According to ML-r2SCAN meta-GGA, B2 Pd2 Sm1 (I4/mmm) has a plasma frequency of 5.2 eV. At the ML model of a dielectric-dependent hybrid+SOC level, SrSn0.5Ge0.5O3/KNbO3 on SrTiO3(001) (remark: this method failed a lab check) shows a conduction band step from the first layer to the second layer of -0.4 eV. According to ML-r2SCAN with HSE06 band edges, a Tb atom occupying a Zn lattice site in S4 Se1 Zn5 (I$\bar{4}$m2) (remark: further charges may be stable; 4f levels left out) has a (0/−1) charge transition level above the VBM of 3.1 eV. At the ML-r2SCAN meta-GGA level, Fe10 Nb6 Pt3 Re4 Si1 (Cmmm) shows a plasma frequency of 2.4 eV. According to ML-r2SCAN meta-GGA, Au3 Cd4 Mg4 (Immm) has a modulus of elasticity in shear of 20 GPa. According to ML-r2SCAN+rVV10, a trigonal CaMg$_2$Bi$_2$ (0001)/orthorhombic germanium monosulfide (100) stack (remark: this method failed a lab check) has a work of separation W$_{sep}$ of 0.5 J m⁻². At the ML-r2SCAN+rVV10 level, the gold (001)–yttrium oxyfluoride (0001) interface (remark: this method failed a lab check) shows a work of separation W$_{sep}$ of 0.5 J m⁻². At the ML-HSE06+SOC level, CaScCoB2S5 (Pnma) shows a hole effective mass m$_h$* of 1.9 m₀. According to ML-r2SCAN meta-GGA, the (001) face of Al2 Cu2 S1 V3 (C2) has a surface energy per unit area of 1.1 J m⁻². According to ML-HSE06+SOC, AlAs0.625Sb0.375/ZnS0.3125Te0.6875 on AlSb(001) (remark: this method failed a lab check) has a valence band step from the second layer to the first layer of 0.2 eV. According to ML-r2SCAN+rVV10 with HSE06 band edges, tetragonal calcium molybdate (101) deposited on cubic boron nitride (100), fit 2 has a valence band step from the substrate to the film of -3.1 eV. According to ML-HSE06+SOC, In$_{0.125}$Al$_{0.1875}$Ga$_{0.6875}$N/aluminum nitride, pseudomorphic on AlN(0001) (remark: this method failed a lab check) has a valence band step from the second layer to the first layer of 0.9 eV. According to an ML model of a dielectric-dependent hybrid+SOC, Ag$_{0.5}$K$_{0.5}$NbO$_3$/SrTi$_{0.75}$Sn$_{0.25}$O$_3$, pseudomorphic on GaScO$_3$(001) (remark: this method failed a lab check) has a conduction band step from the first layer to the second layer of 0.7 eV. According to ML-r2SCAN+rVV10, Ba3 Ge1 N3 Sn3 Zn5 (Cm) has a modulus of elasticity in shear of 30 GPa. According to ML-r2SCAN+rVV10, the (201) face of O2 P3 Se2 (C2/m) has a surface energy per unit area of 0.1 J m⁻². According to ML-r2SCAN meta-GGA, Ge1 Ir2 Si1 Sr1 (Pmmm) has a bulk resistivity at room temperature of 19 micro-ohm cm. At the ML-r2SCAN meta-GGA level, Ag1 P1 Pt1 S2 (Cmc2$_1$) (at 300 K) shows an isotope-pure lattice thermal conductivity (LTC) of 2.1 W/mK. At the ML-r2SCAN+rVV10 with HSE06 band edges level, cubic yttrium hexaboride (110)/tetragonal BaZrN$_2$ (001) (remark: this method failed a lab check) shows an E$_c$ − E$_F$ at the interface of 0.2 eV. According to ML-HSE06 hybrid DFT, Br4 Cl2 Ti1 Tl2 (P$\bar{1}$) has a predicted E$_g$ of 2.5 eV. According to ML-r2SCAN meta-GGA, the (100) surface of TaRuSi (Pnma) has a F adsorption energy (r2SCAN) of -2.2 eV. At the ML-r2SCAN+rVV10 level, palladium (110)/germanium monosulfide monolayer shows an unrelaxed work of separation W$_{sep}$ of 3.5 J m⁻². At the ML-r2SCAN meta-GGA level, a neutral Y monovacancy in As2 Ir1 Y6 (P$\bar{6}$2m) (Y-rich) shows a formation energy of 1.4 eV. According to ML-r2SCAN meta-GGA, the (100) surface of ScNO3 (Pnma) (from the bulk band edges) has an ionization potential (IP) of 6.9 eV. According to ML-r2SCAN meta-GGA, the C–Nd exchange defect in B1 C1 Nd2 (C2/m) (charge: 0) has a site-exchange energy for two neighboring atoms of 7.3 eV. At the ML-r2SCAN with HSE06 band edges level, an Ir$_2$Si/F-terminated diamond (110) stack (remark: this method failed a lab check) shows an E$_c$ − E$_F$ at the interface of 1.2 eV. According to ML-r2SCAN meta-GGA, Al3 Eu1 Pd1 (P4/mmm) has an E$_f$ of -0.6 eV/atom. At the ML-r2SCAN+rVV10 with HSE06 band edges level, Co(0001) on TeO2(101) (paratellurite structure) shows an E$_c$ − E$_F$ at the interface of 1.8 eV. According to ML-r2SCAN+rVV10, Al3 Bi1 Te6 (P$\bar{1}$) has an electron effective mass m* of 0.6 m₀. At the ML-r2SCAN meta-GGA level, lithium disilicate (Ccc2) shows an ε$_∞$ of 2.4. At the ML-r2SCAN meta-GGA level, a crystalline Zr$_3$Ta gate electrode on hafnium oxide (remark: a learned potential made the glass) shows an unrelaxed work of separation of 3.9 J m⁻². According to an ML model of the study of a defect (r2SCAN+rVV10, against HSE06's band edges), Cu in an interstitial position in magnesium sulfide (Cmcm) (remark: further charges may be stable) has a defect formation energy E$_f$ (E$_F$ at midgap, most favorable chemical potentials) of 1.3 eV. According to ML-r2SCAN meta-GGA, a PtZn gate electrode on alumina (remark: a learned potential made the glass; this method failed a lab check) has an effective workfunction Φ$_{eff}$ of 4.3 eV.